# Estimates from a network trained on simulations for real and hypothetical materials (not first-principles results)

Within ML-DD-r2SCANH with spin-orbit coupling, Al7In7Cu14SnS30 in P312 is found to have an estimated band gap of 1.54 eV.